Estimates from a network trained on simulations for possibly hypothetical materials (not first-principles results)

| crystal | symmetry | theory | remark | result |
|---|---|---|---|---|
| KNaPbS2N | Cm | ML-r2SCAN+rVV10 | - | average electron effective mass 0.69 m_e |
| amorphous SiO2/HfO2 stack with an oxide layer whose cations are 50% barium and 50% scandium | - | ML-r²SCAN | a learned potential made the glass; this method failed a lab check; the HfO2 is largely crystalline | threshold voltage shift -0.869 V |